Machine-learning estimates, not calculations

According to ML-estimated r2SCAN+rVV10, titanium disulfide (0001) grown on manganese telluride (10-10) has a work of separation of 0.3 J/m².
At the ML-estimated r2SCAN+rVV10 level, Pd7Se2(001) grown on hafnium(0001) shows a work of separation of 4.4 J/m².
At the ML-estimated r2SCAN+rVV10 level, Nb3S4(10-10) grown on Pt3Si(10-1) shows a work of separation of 1.9 J/m².
According to ML-estimated r2SCAN+rVV10, Pd20Te7(11-20) grown on titanium ditelluride (0001) has a work of separation of 0.9 J/m².
At the ML-estimated r2SCAN+rVV10 level, indium(110) grown on BaNb7O9(001) shows a work of separation of 0.8 J/m².
According to ML-estimated r2SCAN+rVV10, PrMg2(100) grown on lithium orthoniobate (100) (remark: this method failed a lab check: work of separation) has a work of separation of 1.1 J/m².
According to ML-estimated r2SCAN+rVV10, palladium(111) grown on CaMg2Bi2(0001) (remark: this method failed a lab check: work of separation) has a work of separation of 2.2 J/m².
According to ML-estimated r2SCAN+rVV10, tin telluride (111) grown on Ag2BaSnS4(010) has a work of separation of 0.4 J/m².
At the ML-estimated r2SCAN+rVV10 level, ScAlN2(110) [wurtzite (10-10)] grown on lead sulfide (110) shows a work of separation of 1.1 J/m².
According to ML-estimated r2SCAN+rVV10, a lanthanum(001) coating on Zr-terminated strontium zirconate (101) (remark: this method failed a lab check: a work of adhesion's change between two substrates) has a work of separation of 1.7 J/m².
According to ML-estimated r2SCAN+rVV10, lanthanum oxychloride (001) grown on cadmium tin phosphide (100) has a work of separation of 0.4 J/m².
According to ML-estimated r2SCAN+rVV10, Fm-3m Co2FeAl(111) on Fm-3m Cu(100) has a work of separation of 3.5 J/m².